Machine-learning estimates, not calculations

4H-SiC, vacancy-mediated Na diffusion on the C sublattice, charge state -1 by ML-estimated HSE06 -> migration barrier 4.84 eV